Estimates, from a fitted model

# ML-estimated band gap [electronvolts]; ML-estimated static relative permittivity; ML-estimated Debye temperature [kelvins]
ReAl$_{0.5}$Si$_{1.5}$, 0.35 35.7 530
O$_3$Sn, 3.3 10.2 400
K3Sc3Ge3B4O18, 5.3 9.3 550
Ag$_{0.97}$ScPb$_{0.03}$H$_{0.03}$O$_2$, 3.9 13.2 350
Cs$_3$Y$_3$CdS$_7$, 3.4 11.5 240
BaNaLaSe3, 2.9 13.2 210
Sr$_4$Sb$_3$S$_8$Cl, 2.0 22.5 240
MnZn$_6$O$_8$, 2.4 13.1 460
Bi2Te2.7S0.3, 0.22 113 160
Sn$_4$Ge$_3$S$_9$Cl$_2$, 2.2 22.1 210
AlSn$_{0.8}$Te$_{0.2}$S$_2$N$_2$Cl$_5$, 2.7 5.6 160
Ge$_2$K$_2$S$_8$Zn$_3$ (C2), 3.2 8.3 250
ZrPd$_2$S$_6$, 1.3 13.3 250
In$_{0.96}$Ga$_{0.04}$N, 1.0 12.8 390
YRbO2, 5.6 12.9 400
TbV2La0.3Nd0.7O8, 3.4 11.9 390
Cu$_{0.53}$Zn$_{0.47}$SeO$_3$, 2.9 8.3 300
KScTe$_{0.75}$Se$_{1.25}$O$_6$, 4.4 10.9 300
Ba3Si2SeO9, 5.0 9.9 340
Ni0.25Mn0.75I2 (R-3m), 2.8 7.3 130
Cs$_4$Ba$_{0.08}$Hg$_{0.92}$HSe$_4$O$_{0.5}$, 1.8 8.7 120
SrZnTe$_2$, 1.7 14.2 190
YBi2ClS4, 1.4 44.2 230
Mn$_3$Cr$_2$Hf$_3$O$_{12}$, 2.7 14.9 470